Calculated results with some random noise added

Compound & System & Method & Remark & Result \\
\hline
zinc-blende AlAs & C_As-V_Al complex & approximate HSE06 & C_As–v_Al can rearrange into a lower defect & -1/-2 thermodynamic level below the CBM 1.1 eV \\
bixbyite In2O3 & Ga-on-In substitution and N substituting for O side by side & approximate HSE06 & - & fixed-charge binding energy for Ga_In(0) + N_O(+3) → Ga_In–N_O(+3) 1.06 eV \\
alpha-Al2O3 & Ga on Al's site next to Zr on Al's site & approximate HSE06 & - & fixed-charge binding energy (q = +1) -0.03 eV \\
wurtzite AlN & oxygen at a nitrogen site next to zinc at an aluminum site & approximate HSE06 & - & binding energy for E_F pinned at the valence band's top 0.24 eV \\